Estimates, from a fitted model

Each compound, then its ML-estimated bulk modulus [GPa]
IrSTi₂, 180
Co₃H₂O₁₀SrV₂, 90
CuClLaSb2O7, 80
Al₂BaGd₂O₇, 160
CaPdSn, 73
Ge₁₅Mn₇Pb₃, 72
Ta3Pt2, 270
CrRhP, 180
Gd₄PrSi₄, 71
Ta₀.₁₃Hf₀.₈₇C (Fm3̄m), 250
H₅Na₃NiO₈Se, 40
O₉Si₃SrTi (P6̄c2), 120
Ga₂HgTe₄, 32
Gd₂O₅PbSr (Immm), 100
CoFeNiRe, 230
Cl₂MgO₆, 21